Surrogate-model predictions

[surrogate r2SCAN+rVV10] P-421m BaSe3(001)/R-3m RbLaS2(0001): work of separation = 0.28 J/m²
[surrogate r2SCAN+rVV10] P42/mnm CrO2(110)/Fddd BaAu2P4(011) (remark: this method failed a lab check: work of separation): work of separation = 1.28 J/m²
[surrogate r2SCAN+rVV10] P4/mmm CoPt(101)/Pm-3m NdCd(111): work of separation = 3.4 J/m²
[surrogate r2SCAN+rVV10] Pm-3n V3Si(100)/Pbam Ti9Se2(010): work of separation = 3.15 J/m²
[surrogate r2SCAN+rVV10] I4/mmm In(110)/P4/mmm TiAl(101): work of separation = 2.04 J/m²
[surrogate r2SCAN+rVV10] Im-3m Li(100)/P-3m1 CaZn2P2(0001) (remark: this method failed a lab check: work of separation): work of separation = 1.42 J/m²
[surrogate r2SCAN+rVV10] Pm-3n Nb3Sn(110)/Pnma NiGe(101): work of separation = 4.35 J/m²
[surrogate r2SCAN+rVV10] P63/mmc Hf2S(10-12) on Fd-3m ScNi2(100): work of separation = 3.91 J/m²